Estimates for ideal, clean interfaces

1. P4mm BaTiO3(100) on P6/mmm Li3N(11-20): ML-r²SCAN+rVV10 work of separation 2.86 J/m²
2. Co (0001)/MgCO₃ (101̄4): ML-r²SCAN+rVV10 (remark: this method failed a lab check: a work of adhesion's change between two substrates) work of separation 0.52 J/m²